Machine-learning estimates, not calculations

ML-HSE06 hybrid DFT predicts that Al on Hf's site next to O on Hf's site in monoclinic HfO2 (P21/c) has an association energy for Fermi level at the host's own trapped hole's level (energy cost of separating the pair) of 0.67 eV.
ML-estimated HSE06 hybrid DFT gives an interstitial Cu atom next to an Au-for-Si substitution in 4H-carborundum an association energy for EF at the VBM (energy cost of separating the pair) of 0.58 eV.
ML-estimated HSE06 hybrid DFT predicts that a Cl-for-Te substitution next to a C-for-Cd substitution in CdTe (cadmium(II) telluride) has an association energy for C_Cd[0] + Cl_Te[+] + 2 e⁻ ⇌ (C_Cd-Cl_Te)[-] (energy cost of separating the pair) of 0.84 eV.
estimated HSE06 hybrid DFT predicts that a Sr-for-Ga substitution next to a Cd-for-Ga substitution in GaN (gallium mononitride) has an association energy for Cd_Ga[0] + Sr_Ga[+] ⇌ (Cd_Ga-Sr_Ga)[+] (energy cost of separating the pair) of 0.34 eV.
ML-estimated HSE06 hybrid DFT gives a Si-for-Ga substitution next to a N-for-As substitution in CuAu-I ordered In0.5Ga0.5As (an ordered alloy) an association energy for neutral pair from neutral constituents (energy cost of separating the pair) of -0.03 eV.
estimated HSE06 hybrid DFT gives a W monovacancy next to an Al-for-W substitution in tungstenite (tungsten(IV) sulfide) (P6_3/mmc) an association energy for Al_W[-] + V_W[-] ⇌ (Al_W-V_W)[2-] (energy cost of separating the pair) of 0.73 eV.
ML-estimated HSE06 hybrid DFT gives a Ta-for-Ga substitution next to an Al-for-Ga substitution in β-gallium sesquioxide (C2/m) an association energy for Al_Ga[0] + Ta_Ga[+] ⇌ (Al_Ga-Ta_Ga)[+] (energy cost of separating the pair) of 0.02 eV.
surrogate HSE06 hybrid DFT predicts that a Pd-vacancy complex in Si (elemental silicon) has an association energy for Pd_Si[0] + V_Si[-] ⇌ (Pd_Si-V_Si)[-] (energy cost of separating the pair) of 3.07 eV.
ML-HSE06 hybrid DFT predicts that a Li-for-Al substitution next to a C-for-O substitution in alpha-aluminum(III) oxide has an association energy for neutral pair from neutral constituents (energy cost of separating the pair) of 5.65 eV.
estimated HSE06 hybrid DFT predicts that a B monovacancy next to a Nb-for-B substitution in h-boron nitride (P6_3/mmc) has an association energy for Nb_B[+] + V_B[-] ⇌ (Nb_B-V_B)[0] (energy cost of separating the pair) of 3.99 eV.
ML-HSE06 hybrid DFT predicts that a P-for-Sn substitution next to an Al-for-Sn substitution in rutile tin(IV) oxide has an association energy for neutral pair from neutral constituents (energy cost of separating the pair) of 2.64 eV.
surrogate HSE06 hybrid DFT predicts that an interstitial N atom next to a Ti-for-In substitution in InGaZnO4 (indium gallium zinc oxide) (P2/m) (an ordered alloy) has an association energy for neutral pair from neutral constituents (energy cost of separating the pair) of 1.6 eV.
estimated HSE06 hybrid DFT gives an interstitial N atom next to an interstitial Cl atom in bixbyite diindium trioxide an association energy for Cl_i[+] + N_i[+] ⇌ (Cl_i-N_i)[2+] (energy cost of separating the pair) of 0.09 eV.
surrogate HSE06 hybrid DFT predicts that a substitutional Sb dopant next to a substitutional Cu dopant in Ge (germanium) has an association energy for neutral pair from neutral constituents (energy cost of separating the pair) of 1.37 eV.
estimated HSE06 hybrid DFT predicts that an interstitial Cu atom next to a Li-for-Si substitution in low quartz (silicon(IV) oxide) has an association energy for Li_Si[2-] + Cu_i[+] ⇌ (Li_Si-Cu_i)[-] (energy cost of separating the pair) of 3.93 eV.
ML-HSE06 hybrid DFT gives Nb on Zr's site next to Ti on Zr's site in monoclinic ZrO2 (P21/c) an association energy for Fermi level at the host's own trapped hole's level (energy cost of separating the pair) of -0.13 eV.
ML-HSE06 hybrid DFT predicts that an interstitial Li atom next to a Hf-for-Ge substitution in α-quartz germanium(IV) oxide (P3_121) has an association energy for neutral pair from neutral constituents (energy cost of separating the pair) of 0.29 eV.
ML-HSE06 hybrid DFT gives an interstitial Cr atom next to a Cu-for-Ga substitution in GaAs (gallium monoarsenide) an association energy for neutral pair from neutral constituents (energy cost of separating the pair) of 2.14 eV.
estimated HSE06 hybrid DFT predicts that an interstitial Mn atom next to a W monovacancy in 2H-tungsten(IV) selenide has an association energy for EF at the VBM (energy cost of separating the pair) of 2.07 eV.
ML-HSE06 hybrid DFT predicts that a Si-for-La substitution next to a S-for-O substitution in hexagonal lanthanum sesquioxide has an association energy for S_O[0] + Si_La[+] ⇌ (S_O-Si_La)[+] (energy cost of separating the pair) of 1.17 eV.
surrogate HSE06 hybrid DFT predicts that a Mo monovacancy next to a Te-for-S substitution in 2H-moly disulfide (P6_3/mmc) has an association energy for Te_S[0] + V_Mo[-] ⇌ (Te_S-V_Mo)[-] (energy cost of separating the pair) of 1.15 eV.
ML-predicted HSE06 hybrid DFT predicts that a S-for-Si substitution next to a N-for-Si substitution in zinc-blende Si0.5Ge0.5 (an ordered alloy) has an association energy for neutral pair from neutral constituents (energy cost of separating the pair) of 0.91 eV.
estimated HSE06 hybrid DFT gives an interstitial Co atom next to a Be-for-In substitution in InP (indium monophosphide) an association energy for neutral pair from neutral constituents (energy cost of separating the pair) of 1.94 eV.
surrogate HSE06 hybrid DFT predicts that a Zn monovacancy next to a W-for-Zn substitution in ZnSe (zinc monoselenide) has an association energy for W_Zn[0] + V_Zn[2-] ⇌ (W_Zn-V_Zn)[2-] (energy cost of separating the pair) of 0.19 eV.
ML-estimated HSE06 hybrid DFT predicts that a Ta-for-Zn substitution next to an As-for-Zn substitution in ZnO (zinc monoxide) has an association energy for neutral pair from neutral constituents (energy cost of separating the pair) of -0.06 eV.
surrogate HSE06 hybrid DFT predicts that a tellurium divacancy in ZnTe (zinc telluride) has an association energy for V_Te[0] + V_Te[2+] ⇌ (V_Te-V_Te)[2+] (energy cost of separating the pair) of 0.42 eV.
estimated HSE06 hybrid DFT gives a Li-for-Be substitution next to an As-for-Be substitution in wurtzite beryllium monoxide an association energy for As_Be[-] + Li_Be[-] ⇌ (As_Be-Li_Be)[2-] (energy cost of separating the pair) of -0.32 eV.
ML-predicted HSE06 hybrid DFT gives a Ti monovacancy next to a Lu-for-Ti substitution in tetragonal strontium titanium trioxide an association energy for neutral pair from neutral constituents (energy cost of separating the pair) of 0.1 eV.
ML-predicted HSE06 hybrid DFT gives a N monovacancy next to a Te-for-N substitution in sinoite (disilicon dinitride oxide) an association energy for Te_N[0] + V_N[-] ⇌ (Te_N-V_N)[-] (energy cost of separating the pair) of 2.31 eV.
ML-HSE06 hybrid DFT gives Be on Ca's site next to Re on Ca's site in CaF2 (Fm-3m) an association energy for Be_Ca[+] + Re_Ca[3+] ⇌ (Be_Ca-Re_Ca)[4+] (energy cost of separating the pair) of -0.35 eV.
ML-HSE06 hybrid DFT predicts that Si on Zr's site next to Sr on Zr's site in HfZrO4 (Pc) (an ordered alloy) has an association energy for EF at midgap (energy cost of separating the pair) of 0.75 eV.
surrogate HSE06 hybrid DFT predicts that Mo on Si's site next to Ta on Zr's site in ZrSiO4 (I41/amd) has an association energy for neutral pair from neutral constituents (energy cost of separating the pair) of 0.72 eV.